Approximate values from a learned model for materials that may not exist

Q: What does ML-r²SCAN give for a Ru1 S2(101) slab [Pnnm]?
A: The ionization energy is 4.9 eV.

Q: What does ML-r²SCAN give for the (10-2) surface of Fr2Hg3Ge2S8 [P-1]?
A: The ionization energy is 5.2 eV.

Task: estimate the ML-r²SCAN result for a Ca1 N2 Si1(221) slab [Cmce].
Answer: ionization energy 4.2 eV

Q: What does ML-r2SCAN+rVV10 give for a Ba1 S4 Sn3(202̄5) slab [R3̄m]?
A: The ionization energy is 4.0 eV.

Q: What does ML-r2SCAN+rVV10 give for a La3 Pa1 S7(001) slab [Cmcm]?
A: The ionization energy is 5.7 eV.

Task: estimate the ML-r2SCAN+rVV10 result for an Al2 As4 Ba3(101̄) slab [C2/c].
Answer: ionization energy 3.6 eV

Q: What does ML-r2SCAN+rVV10 give for a La2 Pb1 S4(100) slab [I4̄2d]?
A: The ionization energy is 5.0 eV.

Task: estimate the ML-r2SCAN+rVV10 result for a Ba4 O12 Ti1(112) slab [I4/mcm].
Answer: ionization energy 3.6 eV

Q: What does ML-r2SCAN+U give for the (103) surface of Sr2GeO4 [I4/mmm]?
A: The ionization energy is 5.5 eV.

Q: What does ML-r²SCAN give for an Ag1 Li3 Se8 Y4(0001) slab [R3̄m]?
A: The ionization energy is 5.0 eV.

Q: What does ML-r²SCAN give for a H2 Rb2 Te1(010) slab [C2/c]?
A: The ionization energy is 4.0 eV.

Q: What does ML-r2SCAN+rVV10 give for an Al4 C4 Si1(101̄0) slab [P6₃cm]?
A: The ionization energy is 4.3 eV.